Estimates, from a fitted model

At ambient conditions the ML-estimated shear modulus G of NaPrO2 is 48 GPa.
At ambient conditions the ML-estimated shear modulus G of TmRh3Ga0.41C0.59 is 65 GPa.
At ambient conditions the ML-estimated shear modulus G of Ba0.92Ni4Sb4.5Sn7.5 is 39 GPa.
At ambient conditions the ML-estimated shear modulus G of Na0.639Rb0.071CoO2 is 28 GPa.